These notes report only estimates from a machine-learned model of what the named methods would give, not calculations or measurements. Some random noise has been added.

Q: What is the ML-estimated HSE06 binding energy for neutral defects (positive means attraction) for the H(O)-H(i) complex in A-La2O3? A: 2.68 eV.
Here the pair binding energy (neutral pair from neutral constituents, isolated defects minus complex) for a pair made of H at the O position and In at the Ti position (H_O–In_Ti) in tetragonal SrTiO3 (I4/mcm) is given by ML-estimated HSE06 as about 1.3 eV.
Property: pairing energy for neutral defects (positive = bound); system: Ga on Si's site next to Na on Si's site in 3C-SiC (F-43m); ML-estimated HSE06 value: 0.5 eV.
In ML-estimated HSE06, the binding energy E<sub>b</sub> (neutral defects, positive means attraction) associated with Cu<sub>i</sub>–Bi<sub>O</sub> in cassiterite (SnO<sub>2</sub>) is 0.7 eV.
In ML-estimated HSE06, the association energy (neutral defects, isolated defects minus complex) associated with a pair made of F incorporated on the O sublattice and a Li interstitial defect in B4 ZnO is 0.27 eV.
Checked the ML-estimated HSE06 pair binding energy for neutral defects (> 0 is attractive) for an In(Zn)-Cr(i) pair in wurtzite zinc oxide and got 0.50 eV.
As for interstitial Na next to interstitial Pd in cubic BAs (F-43m), the binding energy (positive if they attract) (between neutral defects) with ML-estimated HSE06 comes out at 1.7 eV.
The E_bind for neutral pair from neutral constituents (energy cost of separating the pair) obtained with ML-estimated HSE06 for the Ba_{In}-Se_{P} complex in indium phosphide (InP) is 2.04 eV.
For reference, the ML-estimated HSE06 complex binding energy for neutral pair from neutral constituents (positive means attraction) for a vacancy of Ga next to interstitial Ag in zinc-blende GaSb (F-43m) is about 2.26 eV.
We report the ML-estimated HSE06 binding energy E_b (isolated defects minus complex) for neutral pair from neutral constituents for the strontium-gold pair (Sr_Ca–Au_i) in fluorite CaF2 as about 0.7 eV.
